Q: What does ML-HSE06 on a learned potential's paths give for interstitial Ba (Ba_i) diffusion in Ba8AgP5 (P1) (ion charge: 3, path: the easiest)?
A: The E_m is 0.55 eV.